Machine-learning estimates for real and hypothetical materials (not first-principles results).

| formula | space group | method | P-wave velocity V_P [km s⁻¹] |
|---|---|---|---|
| CaAlB3O7 | Cmme | ML-r2SCAN | 10.15 |
| As4Co3NiO16 | Pm, monoclinic | ML-r2SCAN+U | 5.50 |
| F6KMgY | P321, trigonal | ML-r2SCAN | 4.96 |
| Co4Fe3Ni | P4/mmm, tetragonal | ML-r2SCAN | 6.31 |
| Pt2Sc4Ti3 | P-3m1, trigonal | ML-r2SCAN | 4.81 |
| Ga4PtSn | P4/mmm | ML-r2SCAN | 3.53 |
| Al4FeMgO8 | Cm, monoclinic | ML-r2SCAN+U | 9.23 |
| Al2NNiSe3 | Fd-3m, cubic | ML-r2SCAN | 5.76 |
| NP | Pbca, orthorhombic | ML-r2SCAN | 5.41 |
| Au8Se5Te5 | Cm, monoclinic | ML-r2SCAN | 2.36 |
| GaGe2Ni9 | P4/mmm, tetragonal | ML-r2SCAN | 6.11 |
| Mn2ZnC | P63/mmc | ML-r2SCAN | 6.27 |
| Y2Zn3 | I4/mmm, tetragonal | ML-r2SCAN | 4.47 |
| Ag5S | Cmmm, orthorhombic | ML-r2SCAN | 3.57 |
| O10Ra5Zr2 | P6_3/mmc, hexagonal | ML-r2SCAN | 4.15 |
| Ca9Re3W2 | P-3m1 | ML-r2SCAN | 3.57 |
| Au3CuLa2 | Imm2, orthorhombic | ML-r2SCAN | 3.08 |
| AuC4HfTi5 | P-3m1, trigonal | ML-r2SCAN | 6.31 |
| AgDyGe | P6_3mc, hexagonal | ML-r2SCAN | 4.14 |
| AgBiPtS3 | P2_12_12_1, orthorhombic | ML-r2SCAN | 2.96 |
| F12In2MgSr2 | C2/m, monoclinic | ML-r2SCAN | 4.96 |
| MgRhY | Imma, orthorhombic | ML-r2SCAN | 4.79 |
| Al3HoMn | Pnma, orthorhombic | ML-r2SCAN | 5.44 |
| AuCuI4Zn | I-4, tetragonal | ML-r2SCAN+rVV10 | 2.49 |
| Hf8In3Ir12La12Y | P-1, triclinic | ML-r2SCAN | 3.38 |
| CaCuPdSi2 | I-4m2, tetragonal | ML-r2SCAN | 5.79 |
| AgCa2RhZn | Imm2, orthorhombic | ML-r2SCAN | 4.23 |
| CoScIr | P-62m | ML-r2SCAN | 4.85 |
| CaS4Sc2Y | P2/m, monoclinic | ML-r2SCAN | 6.74 |
| Co2F8SrZn | P-1, triclinic | ML-r2SCAN+U | 4.79 |
| Ca6Cu3Ir5Mg2O30Sr9 | P-1, triclinic | ML-r2SCAN | 5.66 |
| palladium monotelluride | Cmcm, orthorhombic | ML-r2SCAN | 3.64 |